ML estimates for real and hypothetical materials (not first-principles results)

junction between BiAl0.75Sc0.25O3 and PbSnO3, strained to BaHf0.25Ti0.75O3 (001) by an ML model of a dielectric-dependent hybrid + SOC (remark: this method failed a lab check) -> hole barrier from the first layer into the second 0.08 eV
Mg(0001)/La2BiO2(103) stack by ML-r²SCAN+rVV10 (remark: this method failed a lab check) -> work of separation 0.95 J/m²
monoclinic F8 O17 P6 Zr3 (P2_1/m, #11) by ML-HSE06 -> estimated band gap 6.33 eV
BaMg2Bi2 (P-3m1), Mn on Bi's site, in the growth that favours it most by ML-r²SCAN+rVV10 with HSE06 band edges (remark: further charges may be stable) -> formation energy with Fermi level in mid gap 1.64 eV
amorphous Te68Co32 oxide by ML-r²SCAN+rVV10 (remark: a learned potential made the glass) -> Young's modulus 49.6 GPa
orthorhombic Ca1 Ga2 Ge1 N4 (Cmc2_1, #36) by ML-r2SCAN -> estimated band gap 2.19 eV
orthorhombic Ca1 O2 Sr1 (Pnma, #62) by ML-r²SCAN+rVV10 -> shear modulus 55 GPa
Pd(001) on TiO2(110) (brookite structure) by ML-r²SCAN+rVV10 with HSE06 band edges -> electron barrier 0.71 eV
orthorhombic In1 O7 Sb1 Y2 (Imma, #74) by ML-r2SCAN -> static dielectric constant 19.1
(01-12)-oriented rhombohedral Co1 Mg1 O3 Sr3 Te3 surface (R-3, #148), from the bulk band edges by ML-r²SCAN+U -> ionization energy 4.35 eV
Cr7Sb16Se59Te18 glass by ML-r²SCAN+rVV10 (remark: a learned potential made the glass) -> Young's modulus 19.7 GPa
RuP2(010)/hexagonal InS(0001) heterostructure by ML-r²SCAN+rVV10 with HSE06 band edges -> valence offset (film less substrate) 0.18 eV
Hf0.45Al0.3Si0.25OxNy glass (N/(N+O) = 0.3) by ML-r²SCAN+rVV10 (remark: a learned potential made the glass) -> Young's modulus 152 GPa
Si33Te67 glass by an ML model of a learned potential -> density 4.24 g/cm³
rhombohedral In2 Mg1 O6 Sn1 (R3, #146), vacancy-mediated O self-diffusion, ion charge: -2, path: the easiest by ML-r²SCAN on a learned potential's paths -> migration barrier 1.19 eV
monoclinic Hf1 Se6 Zr3 (C2/m, #12), point defect Vac_Se^×, Se-rich by ML-r²SCAN+rVV10 -> formation energy 3.94 eV